Estimated by a model fitted to DFT

Compound; Functional; Remark; Result
tetragonal BiOI(001)/kesterite-type Cu2ZnSnS4(100) junction; ML-predicted r²SCAN+rVV10; -; work of separation (WoS) 0.18 J m-2
α-Ta(110)/orthorhombic Ni3B(001) junction; ML-predicted r²SCAN+rVV10; -; work of separation (WoS) 4.99 J m-2
Cu3Au-type HfIr3(111)/L12 Ni3Si(111) junction; ML-predicted r²SCAN+rVV10; -; work of separation (WoS) 4.66 J m-2
tetragonal ZrS(001)/SiO2(110) (I-42d) junction; ML-predicted r²SCAN+rVV10; this method failed a lab check: work of separation; work of separation (WoS) 1.26 J m-2
hexagonal MoP(10-11)/cubic YPd3(100) junction; ML-predicted r²SCAN+rVV10; -; work of separation (WoS) 3.47 J m-2
R3m NiS(11-20) on Im-3m Fe(110); ML-predicted r²SCAN+rVV10; -; work of separation (WoS) 3.15 J m-2
face-centered cubic Au(100)/body-centered cubic Mo(110) junction; ML-predicted r²SCAN+rVV10; -; work of separation (WoS) 3.76 J m-2
cubic Ir3Ge7(100)/face-centered cubic Au(100) junction; ML-predicted r²SCAN+rVV10; -; work of separation (WoS) 2.17 J m-2
Al(001) on VSi-ended V3Si(001) (A15 structure); ML-predicted r²SCAN+rVV10; this method has passed no lab check, and failed one on pairs that react; interfacial cleavage energy 3.19 J m-2
hexagonal Dy(0001)/hexagonal Zn(0001) junction; ML-predicted r²SCAN+rVV10; -; work of separation (WoS) 2.2 J m-2
B2 PrHg(110)/tetragonal NbPd3(112) junction; ML-predicted r²SCAN+rVV10; -; work of separation (WoS) 2.83 J m-2
P63/mmc Re(0001) on P63/mmc InSe(0001); ML-predicted r²SCAN+rVV10; this method failed a lab check: work of separation; work of separation (WoS) 0.99 J m-2
R32 Ni3Se2(11-20) on Fm-3m Th(110); ML-predicted r²SCAN+rVV10; -; work of separation (WoS) 4.22 J m-2
hexagonal CaAgAs(10-10)/tetragonal KInTe2(100) junction; ML-predicted r²SCAN+rVV10; -; work of separation (WoS) 0.85 J m-2
orthorhombic WTe2(001)/tetragonal TaMoN(001) junction; ML-predicted r²SCAN+rVV10; -; work of separation (WoS) 0.93 J m-2
hexagonal Dy(10-10)/orthorhombic ScGe(010) junction; ML-predicted r²SCAN+rVV10; -; work of separation (WoS) 1.97 J m-2
P63/mmc Ti(0001) on R-3m Ti8C5(01-15); ML-predicted r²SCAN+rVV10; -; work of separation (WoS) 4.33 J m-2
monoclinic MoO2(10-1)/CsCl-type ErMg(110) junction; ML-predicted r²SCAN+rVV10; -; work of separation (WoS) 3.63 J m-2
Pm-3m KMgH3(110) on Cmc21 HfGeTe4(010); ML-predicted r²SCAN+rVV10; -; work of separation (WoS) 0.48 J m-2
orthorhombic Nb2B3(010)/tetragonal MnF2(100) junction; ML-predicted r²SCAN+rVV10; this method failed a lab check: work of separation; work of separation (WoS) 1.82 J m-2
L12 ScRh3(100)/bcc Cs(110) junction; ML-predicted r²SCAN+rVV10; -; work of separation (WoS) 1.25 J m-2
F-43m TiCoSb(110) on R-3m Ca2PI(0001); ML-predicted r²SCAN+rVV10; -; work of separation (WoS) 0.62 J m-2
SiC(110) (F-43m)/orthorhombic Sc2Se3(001) junction; ML-predicted r²SCAN+rVV10; -; work of separation (WoS) 0.96 J m-2
orthorhombic La3TaO7(110)/hexagonal ZnO(0001)A junction; ML-predicted r²SCAN+rVV10; -; work of separation (WoS) 2.26 J m-2
tetragonal Pd4S(001)/hexagonal Li3P(0001) junction; ML-predicted r²SCAN+rVV10; this method failed a lab check: work of separation; work of separation (WoS) 2.11 J m-2
Pm-3m TbHg(111) on Cmcm YGe(111); ML-predicted r²SCAN+rVV10; -; work of separation (WoS) 2.02 J m-2
hexagonal Ho(10-10)/body-centered cubic V(110) junction; ML-predicted r²SCAN+rVV10; -; work of separation (WoS) 3.26 J m-2
D88 Ti5Si3(0001)/rhombohedral RbNdSe2(0001) junction; ML-predicted r²SCAN+rVV10; this method failed a lab check: work of separation; work of separation (WoS) 0.52 J m-2
interface between Sn(100) and Bi2O3(−101) (bismite structure); ML-predicted r²SCAN+rVV10; this method failed a lab check: a work of adhesion's change between two substrates; interfacial cleavage energy 0.6 J m-2
tetragonal PdHg(101)/hexagonal Mg(0001) junction; ML-predicted r²SCAN+rVV10; -; work of separation (WoS) 2.01 J m-2
monoclinic NbAs2(20-1)/body-centered cubic Nb(100) junction; ML-predicted r²SCAN+rVV10; -; work of separation (WoS) 3.96 J m-2
trigonal Pr2O3(0001)/hexagonal WSe2(0001) junction; ML-predicted r²SCAN+rVV10; -; work of separation (WoS) 0.39 J m-2